# Neural-network predictions for real and hypothetical materials

[ML-DFT-r2SCAN] amorphous Lu75Zr17Ti8 oxide (remark: a learned potential made the glass): static dielectric constant = 17.5
[ML-DFT-HSE06] MgRuTaO₆ (P4₂nm), gadolinium at the tantalum position (remark: further charges may be stable; 4f levels left out): transition level above valence band (+1/0) = 0.23 eV
[ML-DFT-r2SCAN] Sr3Sn3Ge2Ir3Rh4 (Fm-3m): predicted band gap = 0.00 eV
[ML-DFT-r2SCAN] YNiIrGe2 (P4/nmm): predicted band gap = 0.00 eV
[ML-DFT-r2SCAN] ZrTi₂Nb (Pbcm): bulk modulus = 114 GPa
[ML-HSE06 + SOC] interface of InGaAs (50% In) with GaAsSb (25% Sb), coherently strained to (110)-oriented InP (remark: this method failed a lab check): hole barrier from the first layer into the second = -0.30 eV
[ML-DFT-r2SCAN] Co₂Si contact on Ge(110): interface energy = 1.36 J/m²
[ML-DFT-r2SCAN] CaNiGeN (P4/nmm): predicted band gap = 0.00 eV
[ML-r2SCAN, quasi-harmonic to first order] ErZr₃Si₃B₈ (P6̄): mean linear thermal expansion at 300 K by r2SCAN = 6.4 10⁻⁶/K
[ML-DFT-HSE06] W₈Se₉S₁₆ (P3̄): predicted band gap = 1.66 eV
[ML-DFT-HSE06] Ba₂Pd(PO₄)₂ (C2/m), (111̄) facet, from the bulk band edges: ionization energy = 6.27 eV
[ML-DFT-r2SCAN] TiNb₇Fe₂Si₆ (I4/mcm), (101) facet: work function = 4.10 eV